Rough figures, taken from calculations and perturbed at random

* monoclinic HfO2, complex of a Lu_Hf substitution and substitutional tin on the hafnium sublattice: approximate HSE06 binding energy (positive if they attract) (Lu_Hf(+1) + Sn_Hf(0) → Lu_Hf–Sn_Hf(+1)) 0.61 eV
* HfZrO4 [Pc], C_O-W_Hf complex, an ordered alloy: approximate HSE06 ε(0/-1) referenced to the valence band edge 4.13 eV